Machine-learning estimates, not calculations

Formula  Symmetry  System  Theory  Migration barrier [eV]
fluorite-type CaF2  #225  vanadium hopping between interstitial positions, net charge 0  surrogate r2SCAN  1.46
bulk 2H-MoS2  #194  O hopping between interstitial positions, doubly negative  ML-r2SCAN  1.56
Sc2O3  Ia-3  Cu migration by the vacancy mechanism, bixbyite, on Sc's site, paired with a vacancy of Sc, charge -5  ML-predicted r2SCAN  2.07
θ-Al2O3  #12  Cr hopping between interstitial positions, doubly positive  ML-r2SCAN  0.83
zinc-blende InP  #216  Pt hopping between interstitial positions, singly positive  estimated r2SCAN  0.63
rock-salt MgO  #225  Bi hopping between interstitial positions, singly positive  ML-estimated HSE06  1.06
SiC  F-43m  O migration by the interstitial mechanism, 3C, charge -2  ML-r2SCAN  2.51
hexagonal La2O3  #164  Co hopping between interstitial positions, doubly positive  surrogate r2SCAN  0.94
bixbyite Y2O3  #206  migration of the Si_{O}–Va_{O} pair, doubly negative  ML-predicted r2SCAN  2.93
In2O3  Ia-3  K migration by the vacancy mechanism, bixbyite, on In's site, paired with a vacancy of In, charge -5  ML-predicted r2SCAN  2.33
rutile SnO2  #136  N hopping between interstitial positions, singly negative  surrogate HSE06  1.68
zinc-blende CdTe  #216  Si hopping between interstitial positions, net charge +4  ML-estimated HSE06  1.46
diamond-cubic C  #227  migration of the Al_{C}–Va_{C} pair, net charge 0  ML-r2SCAN  7.37
zinc-blende ZnSe  #216  Lu hopping between interstitial positions, triply positive  estimated r2SCAN  1.32
wurtzite ZnO  #186  Br hopping between interstitial positions, triply positive  surrogate HSE06  1.05
zircon-type ZrSiO4  #141  S hopping between interstitial positions, doubly positive  ML-estimated r2SCAN  1.33
Si  Fd-3m  Bi migration by the interstitial mechanism, diamond-cubic, charge -1  ML-estimated r2SCAN  1.09
Nb  Im-3m  Ba migration by the vacancy mechanism, bcc, on Nb's site, paired with a vacancy of Nb  estimated r2SCAN  1.53
YOF  R-3m  Sb migration by the interstitial mechanism, rhombohedral, charge +3  estimated r2SCAN  1.8
wurtzite BeO  #186  In hopping between interstitial positions, triply positive  ML-HSE06  1.95
zinc-blende ZnTe  #216  Sb hopping between interstitial positions, singly positive  ML-r2SCAN  0.64
Si2N2O  Cmc21  S migration by the vacancy mechanism, orthorhombic, on N's site, paired with a vacancy of N, charge +4  ML-r2SCAN  3.48
rutile GeO2  #136  B hopping between interstitial positions, triply positive  ML-predicted r2SCAN  1.04
zinc-blende ZnS  #216  migration of the Be_{Zn}–Va_{Zn} pair, doubly negative  surrogate r2SCAN  1.51